## amorphous Hf45Se38Nb17
ML-r²SCAN+rVV10 results
remark: a learned potential made the glass
Young's modulus: 92 GPa

## amorphous Se51Te27As22
ML-r²SCAN+rVV10 results
remark: a learned potential made the glass
Young's modulus: 15.8 GPa

## amorphous Se51In20W20Te9
ML-r²SCAN+rVV10 results
remark: a learned potential made the glass
Young's modulus: 34.4 GPa

## amorphous ZrO2-Ta2O5-BaO-SiO2 (molar ratio 48.5:21.2:21.8:8.5)
ML-r²SCAN+rVV10 results
remark: a learned potential made the glass
Young's modulus: 88 GPa

## amorphous Ta42Se39Te19
ML-r²SCAN+rVV10 results
remark: a learned potential made the glass
Young's modulus: 53 GPa

## amorphous Ti55Ta38Mo7 oxide
ML-r²SCAN+rVV10 results
remark: a learned potential made the glass
Young's modulus: 100 GPa

## amorphous SnO2-SiO2-ZnO (molar ratio 74:17:9)
ML-r²SCAN+rVV10 results
remark: a learned potential made the glass
Young's modulus: 111 GPa

## amorphous Nb82C18 (density 2.389 g/cm³)
ML-r²SCAN+rVV10 results
remark: a learned potential made the glass
Young's modulus: 162 GPa

## amorphous B14C9Si77
ML-r²SCAN results
remark: a learned potential made the glass; the modulus is about 15% above a fully relaxed glass's
Young's modulus: 104 GPa

## amorphous SiO2-Al2O3-MgO (molar ratio 59.5:26.6:13.9)
ML-r²SCAN+rVV10 results
remark: a learned potential made the glass
Young's modulus: 95 GPa

## amorphous Ge70S30
ML-r²SCAN+rVV10 results
remark: a learned potential made the glass
Young's modulus: 60 GPa

## amorphous As46Ta48Ge6
ML-r²SCAN+rVV10 results
remark: a learned potential made the glass
Young's modulus: 109 GPa

## amorphous Fe85B12Hf3
ML-r²SCAN results
remark: a learned potential made the glass; the modulus is about 15% above a fully relaxed glass's
Young's modulus: 154 GPa

## amorphous Al0.96Ge0.04O0.33N0.8
ML-r²SCAN+rVV10 results
remark: a learned potential made the glass
Young's modulus: 216 GPa

## amorphous SiO2-doped HfO2 (4 mol% SiO2)
ML-r²SCAN+rVV10 results
remark: a learned potential made the glass
Young's modulus: 149 GPa

## amorphous Se87Ge7In6
ML-r²SCAN+rVV10 results
remark: a learned potential made the glass
Young's modulus: 14.2 GPa

## amorphous Se42Sb29In29
ML-r²SCAN+rVV10 results
remark: a learned potential made the glass
Young's modulus: 32.3 GPa

## amorphous B30Ni20W50
ML-r²SCAN results
remark: a learned potential made the glass; the modulus is about 15% above a fully relaxed glass's
Young's modulus: 260 GPa

## amorphous TeO2-Al2O3-Nb2O5 (molar ratio 80.2:10.2:9.6)
ML-r²SCAN+rVV10 results
remark: a learned potential made the glass
Young's modulus: 54 GPa

## amorphous Ge22Te50Se28
ML-r²SCAN+rVV10 results
remark: a learned potential made the glass
Young's modulus: 17.5 GPa

## amorphous Hf77Ge15Nb8 oxide
ML-r²SCAN+rVV10 results
remark: a learned potential made the glass
Young's modulus: 130 GPa

## amorphous HfO2-doped SiO2 (18 mol% HfO2)
ML-r²SCAN+rVV10 results
remark: a learned potential made the glass
Young's modulus: 69 GPa

## amorphous Ga67As18Zn15 oxide
ML-r²SCAN+rVV10 results
remark: a learned potential made the glass
Young's modulus: 97 GPa

## amorphous ZrO2-SrO (molar ratio 85:15)
ML-r²SCAN+rVV10 results
remark: a learned potential made the glass
Young's modulus: 121 GPa

## amorphous Mg72Ti18Hf10 oxide
ML-r²SCAN+rVV10 results
remark: a learned potential made the glass
Young's modulus: 129 GPa

## amorphous SiO2-Na2O-MgO (molar ratio 55.3:25.8:18.9)
ML-r²SCAN+rVV10 results
remark: a learned potential made the glass
Young's modulus: 59 GPa

## amorphous Te59Se26Zn15
ML-r²SCAN+rVV10 results
remark: a learned potential made the glass
Young's modulus: 21.4 GPa

## amorphous Co85B13Si2
ML-r²SCAN results
remark: a learned potential made the glass; the modulus is about 15% above a fully relaxed glass's
Young's modulus: 166 GPa

## amorphous Sn45Te55
ML-r²SCAN+rVV10 results
remark: a learned potential made the glass
Young's modulus: 24.6 GPa

## amorphous Si33Se42Te25
ML-r²SCAN+rVV10 results
remark: a learned potential made the glass
Young's modulus: 13.9 GPa

## amorphous Fe63B21Cr8Mo8
ML-r²SCAN results
remark: a learned potential made the glass; the modulus is about 15% above a fully relaxed glass's
Young's modulus: 173 GPa

## amorphous Sc2O3-HfO2 (molar ratio 40.8:59.2)
ML-r²SCAN+rVV10 results
remark: a learned potential made the glass
Young's modulus: 144 GPa